orthorhombic Hf2Sn in Pnma, (2 1 0) surface plane by ML-r²SCAN+rVV10 -> work function 4.24 eV
cubic Ti2MnCu in Fm-3m, (1 1 1) surface plane by ML-DFT (r2SCAN) -> work function 3.61 eV
Ti4Cd2GeC in P-1, (-123) surface by ML-DFT (r2SCAN) -> work function 4.06 eV
Co7Ge4 in Cm, (010) surface by ML-DFT (r2SCAN) -> work function 4.69 eV